Estimated by a model fitted to DFT

## Ti(0001) on RuSi(110) (caesium chloride structure)
surrogate r2SCAN+rVV10 results
remark: this method has passed no lab check, and failed one on pairs that react
work of separation: 4.5 J/m²

## Ta (100) [Im-3m]/LaRh (010) [Cmcm] junction
surrogate r2SCAN+rVV10 results
work of separation: 2.5 J/m²

## Ta3S2 (010) [Aem2]/TiSi2 (111) [Fddd] junction
surrogate r2SCAN+rVV10 results
work of separation: 0.6 J/m²

## Nb2C (01−12) (anti-CdI2 type) covered by Ca (001)
surrogate r2SCAN+rVV10 results
remark: this method has passed no lab check, and failed one on pairs that react
work of separation: 1.9 J/m²

## SrHg (110) [Pm-3m]/Ni3Sn4 (20-1) [C2/m] junction
surrogate r2SCAN+rVV10 results
work of separation: 1.7 J/m²

## Zr3Te (110) [I-4]/BaSrTi2O6 (110) [I4mm] [perovskite (100)] junction
surrogate r2SCAN+rVV10 results
remark: this method failed a lab check: work of separation
work of separation: 3 J/m²

## O-terminated PtCoO2 (01−11) (delafossite type) covered by Tl (0001)
surrogate r2SCAN+rVV10 results
remark: this method has passed no lab check, and failed one on pairs that react
work of separation: 1.6 J/m²

## GeTe (11-20) [R3m]/SrBi2O4 (100) [C2/m] junction
surrogate r2SCAN+rVV10 results
work of separation: 0.3 J/m²